At the ML-r²SCAN+rVV10 level, trigonal SrSb$_2$O$_6$ (10$\bar{1}$1) on top of enargite-type Cu$_3$PSe$_4$ (010), fit 2 (remark: this method failed a lab check) shows an ideal work of separation (W$_{sep}$) of 0.58 J m⁻².
According to ML-r2SCAN, Te in Al at 650 K has a Gibbs energy of GB segregation of -1.08 eV.
At the ML-r²SCAN+rVV10 level, 1L h-BN supported on Hf (0001) shows an unrelaxed separation energy per unit area of 1.55 J m⁻².
At the ML-r²SCAN+rVV10 with HSE06 band edges level, 1L WSSe (S side down) supported on Ru (10$\bar{1}$1) (remark: this method failed a lab check) shows an E$_c$ − E$_F$ at the interface of 0.74 eV.
At the ML-r²SCAN+U level, Al2 Fe2 Ga1 O19 V5 (Cm) shows an electron effective mass m* of 8.8 mₑ.
At the ML-HSE06 level, Na2PdS3 (Cm) (remark: without LO-TO splitting) shows a top zone-centre optical mode of 389 cm^-1.
At the ML-r2SCAN level, Cr2 Fe1 Mn1 Sc2 Te8 (P3m1) (remark: without LO-TO splitting) shows a top zone-centre optical mode of 253 cm^-1.
According to ML-HSE06, O24 Ru1 W7 (P1) has an estimated bandgap energy of 1.44 eV.
At the ML-r²SCAN+rVV10 level, BaO–GeO$_2$–La$_2$O$_3$ glass (43.2 mol% BaO, 43.2 mol% GeO$_2$, 13.6 mol% La$_2$O$_3$) (remark: a learned potential made the glass) shows an E-modulus of 54 GPa.
At the ML-r²SCAN+rVV10 level, K2 S3 V1 (P$\bar{1}$) shows a shear modulus of 10.9 GPa.
According to ML-r2SCAN, Mg1 Pt6 Sb1 (P4/mmm) has a plasma energy ħω_p of 3.15 eV.
According to ML-r2SCAN, the crystalline TaWN$_2$/a-Al$_2$O$_3$ interface (remark: a learned potential made the glass) has an unrelaxed interfacial separation energy per unit area of 1.18 J m⁻².
At the ML-r2SCAN level, Pd1 Ra1 S2 (Pmc2$_1$) shows an electronic contribution to the dielectric constant from r2SCAN of 7.31.
At the ML-r²SCAN+rVV10 level, cubic LaZn (111) on top of MgCaTe$_2$ (001) [P$\bar{4}$m2] [zincblende (100)], fit 4 (remark: this method failed a lab check) shows an ideal work of separation (W$_{sep}$) of 1.04 J m⁻².
At the ML-r2SCAN level, V6Ni9Se8O16 (Pbam) shows an average LTC at 300 K excluding isotope scattering, from r2SCAN Boltzmann transport calculations of 7.3 W/m·K.
At the ML-r²SCAN+rVV10 level, Pm-3m HoRh(110) on Immm K2PtS2(011) (remark: this method failed a lab check) shows an ideal work of separation (W$_{sep}$) of 0.87 J m⁻².